Compound; Symmetry; Case; Functional; Remark; Result
Hf5Au3; No. 193; -; ML-r²SCAN; without LO-TO splitting; maximum zone-center phonon frequency (no LO-TO splitting) 189 cm^-1
CrAl(SO4)2; C2/m; -; ML-r²SCAN; without LO-TO splitting; maximum zone-center phonon frequency (no LO-TO splitting) 1250 cm^-1
Zn2ZrTiN4; No. 156; (0001) facet; ML-RPBE; -; RPBE-calculated nitrogen adsorption energy ΔE_N* 1.84 eV
Li5Fe3O8; No. 12; (3 1 0) facet, from the bulk band edges; ML-HSE; -; valence band maximum below the vacuum level 5.96 eV
C7H7N2NdO8; No. 2; 300 K; ML-r²SCAN; -; lattice thermal conductivity without isotope scattering 1.69 W/(m·K)
FeBiAs2O6; No. 109; -; ML-HSE; -; predicted electronic band gap 3.28 eV
KBePO4; Pna21; F on O's site; ML-r2SCAN with HSE06 band edges; further charges may be stable; (0/−) defect level above the top of the valence band 4.63 eV
monopotassium sulfate; No. 46; -; ML-r²SCAN; -; electronic contribution to the dielectric constant 2.17
Na5Ag5W2N2O8; Cmc21; -; ML-r²SCAN; -; formation energy per atom -1.26 eV atom⁻¹
Hf4Np12Mn3RuS32; C2/m; -; ML-HSE; -; predicted electronic band gap 1.32 eV
GaGe14As3; Pmma; (100) surface; ML-RPBE; -; RPBE-calculated hydrogen adsorption energy ΔE_H* -0.22 eV
SrCaAl2In2P4; P1; -; ML-r²SCAN; -; average electron effective mass 0.45 m_0